formula; symmetry; system; theory; remark; result
In1 Li2 Mn4 Te8 Tl1; P6_3/m, no. 176; -; ML-HSE; -; predicted E_gap 1.43 eV
In3 Ru1; P4_2/mnm, no. 136; indium-site tin, under the most favorable growth conditions for the defect; ML-r2SCAN with HSE06 band edges; further charges may be stable; formation energy with the Fermi level at midgap 0.05 eV